Estimated by a model fitted to DFT

Cmcm ScGe(111) on Pm-3m ErMg(100); ML-r²SCAN+rVV10; ideal work of separation: 2.2 J/m^2
tetragonal zirconium monosulfide (001) on CrSi2-type tantalum digermanide (10-11); ML-r²SCAN+rVV10; ideal work of separation: 1.2 J/m^2
AgMg(110) on Re-terminated rhenium diboride (0001); ML-r²SCAN+rVV10 (remark: this method has passed no lab check, and failed one on pairs that react); ideal work of separation: 3.3 J/m^2
hexagonal titanium(10-11) on body-centered cubic vanadium(100); ML-r²SCAN+rVV10; ideal work of separation: 4.4 J/m^2
face-centered cubic platinum(110) on hexagonal zinc oxide (11-20); ML-r²SCAN+rVV10 (remark: this method failed a lab check: work of separation); ideal work of separation: 1.9 J/m^2
cubic YIr2(100) on trigonal barium antimonate (10-12); ML-r²SCAN+rVV10 (remark: this method failed a lab check: work of separation); ideal work of separation: 3 J/m^2
P-62m TaN(10-10) on P6/mmm AlB2(0001); ML-r²SCAN+rVV10; ideal work of separation: 4.4 J/m^2
I4/mmm ZrAl3(001) on Immm V3B4(001); ML-r²SCAN+rVV10; ideal work of separation: 4.1 J/m^2
tetragonal niobium phosphide (101) on zircon-type terbium phosphate (100); ML-r²SCAN+rVV10 (remark: this method failed a lab check: work of separation); ideal work of separation: 1.1 J/m^2
Fm-3m AgCl(110) on P4/nmm WO3(001); ML-r²SCAN+rVV10; ideal work of separation: 0.4 J/m^2
cubic V3Ge(100) on gallium selenide (0001) [P63/mmc]; ML-r²SCAN+rVV10 (remark: this method failed a lab check: work of separation); ideal work of separation: 1.3 J/m^2
cubic Nb3Pt(110) on tetragonal manganese dioxide (100); ML-r²SCAN+rVV10 (remark: this method failed a lab check: work of separation); ideal work of separation: 4.3 J/m^2
α-W(110) on hcp erbium(10-11); ML-r²SCAN+rVV10; ideal work of separation: 3.6 J/m^2
hexagonal tungsten carbide (11-20) on orthorhombic copper diselenide (010); ML-r²SCAN+rVV10; ideal work of separation: 2.4 J/m^2
NaCl-type terbium arsenide (100) on B2 NdZn(100); ML-r²SCAN+rVV10; ideal work of separation: 2.1 J/m^2
lanthanum(001) on indium tantalate (−111); ML-r²SCAN+rVV10 (remark: this method failed a lab check: a work of adhesion's change between two substrates); ideal work of separation: 2.9 J/m^2